compound, symmetry, theory, luminous transmittance T_lum for a 10 nm thin film [%]
Pr6Y5Sn10Bi3B4, #31, ML-DFT-r2SCAN, 25
Ba2PtHgGa intermetallic, #129, ML-DFT-r2SCAN, 46